melt-quenched amorphous SiAsTeS (atomic ratio Si:As:Te:S = 6:27:22:45) by ML-r2SCAN+D3 (remark: a learned potential made the glass) => predicted bandgap energy with band tails omitted 1.57 eV
amorphous Ge41Sb34S25 by ML-hybrid DFT (HSE06) (remark: a learned potential made the glass) => predicted bandgap energy with band tails omitted 1.39 eV
melt-quenched amorphous Si–Ta–O–N (24.6 at.% Si, 8.2 at.% Ta, 61.8 at.% O and 5.4 at.% N) by ML-hybrid DFT (HSE06) (remark: a learned potential made the glass) => predicted electronic band gap taking tail states into account 4.11 eV
amorphous Al54Ta24As22 oxide by ML-DFT (r2SCAN) (remark: a learned potential made the glass) => predicted electronic band gap taking tail states into account 3.75 eV
amorphous As94Ti6 oxide by ML-DFT (r2SCAN) (remark: a learned potential made the glass) => predicted electronic band gap taking tail states into account 3.18 eV
melt-quenched amorphous Si–Sc–Al–O–N (27.2 at.% Si, 4.3 at.% Sc, 4.3 at.% Al, 58.5 at.% O and 5.8 at.% N) by ML-hybrid DFT (HSE06) (remark: a learned potential made the glass) => predicted electronic band gap taking tail states into account 4.95 eV
a-Si–Sb–Te (8 at.% Si, 12 at.% Sb and 80 at.% Te) by ML-r2SCAN+D3 (remark: a learned potential made the glass) => predicted bandgap energy with band tails omitted 0.93 eV
melt-quenched amorphous Si–Y–Ti–O–N (21.1 at.% Si, 11.5 at.% Y, 4.4 at.% Ti, 52.3 at.% O and 10.7 at.% N) by ML-DFT (r2SCAN) (remark: a learned potential made the glass) => predicted electronic band gap taking tail states into account 2.62 eV
melt-quenched amorphous Al–Si–Y–O (13.5 at.% Al, 13.1 at.% Si, 10.8 at.% Y and 62.6 at.% O) by ML-hybrid DFT (HSE06) (remark: a learned potential made the glass) => predicted electronic band gap taking tail states into account 5.61 eV
melt-quenched amorphous GeSiSe (atomic ratio Ge:Si:Se = 11:29:60) by ML-hybrid DFT (HSE06) (remark: a learned potential made the glass) => predicted bandgap energy with band tails omitted 2.61 eV
melt-quenched amorphous Si–Y–O–N (33 at.% Si, 5.4 at.% Y, 37 at.% O and 24.7 at.% N) by ML-hybrid DFT (HSE06) (remark: a learned potential made the glass) => predicted electronic band gap taking tail states into account 4.46 eV
melt-quenched amorphous SiSbSe (atomic ratio Si:Sb:Se = 22:14:64) by ML-hybrid DFT (HSE06) (remark: a learned potential made the glass) => predicted bandgap energy with band tails omitted 2.58 eV
melt-quenched amorphous Si–Sr–Y–O–N (23.1 at.% Si, 11.9 at.% Sr, 3.5 at.% Y, 57.8 at.% O and 3.7 at.% N) by ML-hybrid DFT (HSE06) (remark: a learned potential made the glass) => predicted electronic band gap taking tail states into account 4.90 eV
amorphous As56Si44 by ML-r2SCAN+D3 (remark: a learned potential made the glass) => predicted bandgap energy with band tails omitted 1.63 eV
melt-quenched amorphous Sb<sub>3</sub>Se<sub>7</sub> by ML-r2SCAN+D3 (remark: a learned potential made the glass) => predicted bandgap energy with band tails omitted 1.00 eV
amorphous Sb16Ge24Se60 by ML-r2SCAN+D3 (remark: a learned potential made the glass) => predicted bandgap energy with band tails omitted 1.60 eV
a-Si–Sb–Te (9 at.% Si, 15 at.% Sb and 76 at.% Te) by ML-r2SCAN+D3 (remark: a learned potential made the glass) => predicted bandgap energy with band tails omitted 0.97 eV
melt-quenched amorphous Sr–Sc–Y–O (21.2 at.% Sr, 11.5 at.% Sc, 11.5 at.% Y and 55.8 at.% O) by ML-DFT (r2SCAN) (remark: a learned potential made the glass) => predicted electronic band gap taking tail states into account 3.51 eV
amorphous Al59As24Sc17 oxide by ML-hybrid DFT (HSE06) (remark: a learned potential made the glass) => predicted electronic band gap taking tail states into account 5.04 eV
melt-quenched amorphous GaSbTe (atomic ratio Ga:Sb:Te = 11:13:76) by ML-hybrid DFT (HSE06) (remark: a learned potential made the glass) => predicted bandgap energy with band tails omitted 1.19 eV
melt-quenched amorphous GeSe (atomic ratio Ge:Se = 11:89) by ML-r2SCAN+D3 (remark: a learned potential made the glass) => predicted bandgap energy with band tails omitted 1.70 eV
melt-quenched amorphous Y–Si–O–N (18.7 at.% Y, 18.7 at.% Si, 57 at.% O and 5.6 at.% N) by ML-DFT (r2SCAN) (remark: a learned potential made the glass) => predicted electronic band gap taking tail states into account 4.03 eV
melt-quenched amorphous GeSe (atomic ratio Ge:Se = 47:53) by ML-hybrid DFT (HSE06) (remark: a learned potential made the glass) => predicted bandgap energy with band tails omitted 1.91 eV
melt-quenched amorphous Si–Ti–Mg–O (29.7 at.% Si, 2 at.% Ti, 2.4 at.% Mg and 65.9 at.% O) by ML-DFT (r2SCAN) (remark: a learned potential made the glass) => predicted electronic band gap taking tail states into account 3.44 eV